Estimates, from a fitted model

Columns: ML-estimated lattice constant a [Angstrom]; ML-estimated volume per atom [Å³]
cubic TiSnPt₀.₄Dy₀.₆ [F4̄3m], 7.42, 21.4
Y0.8Te0.2O2 [P42/mnm], 7.64, 13.13
tetragonal Sm₂Tc₃Ga₅ [P4/mnc], 8.06, 17.79
cubic Yb₄FGa₁₂ [Im3̄m], 7.63, 18.89
cubic CaGdNb₂Se₇ [Fd3̄m], 9.90, 24.0
tetragonal Eu₅In₃ [I4/mcm], 8.37, 35.0
rhombohedral Ru₂C [R3̄m], 4.359, 11.17
Ta0.25V0.75B2 [P6/mmm], 3.074, 8.08
rhombohedral GeSbTe₃ [R3̄], 6.87, 31.5
tetragonal CuIn₀.₃₇₄₄Ga₀.₅₈₅₆Te₂ [I4̄2d], 6.170, 27.9
tetragonal CoHg(ClCN)₄ [I4̄], 11.93, 20.8
tetragonal NdFeAsS [P4/nmm], 3.959, 19.70
Zn2SeO [F-43m], 5.180, 16.68
hexagonal Yb₀.₀₅La₀.₉₅Y₂ [P6₃/mmc], 5.035, 34.2
hexagonal S₆CoBi₂ [P6̄2m], 6.157, 21.3
rhombohedral Mo₀.₃W₀.₇O₂F₂ [R3̄m], 6.152, 14.31